Neural-network predictions (not calculations):

According to ML-DFT (r2SCAN), SnTiCa6Se2O7 (P-1) has an electron Fröhlich parameter αe of 4. According to ML-DFT (r2SCAN), SrSnWO6 (P-31c) has an electron Fröhlich parameter αe of 3.3. According to ML-DFT (r2SCAN), CuHoS2 (Pnma) has an electron Fröhlich parameter αe of 1.4. According to ML-r²SCAN+rVV10 and r²SCAN, AgMgKSb4Se8 (P-3m1) has an electron Fröhlich parameter αe of 0.9.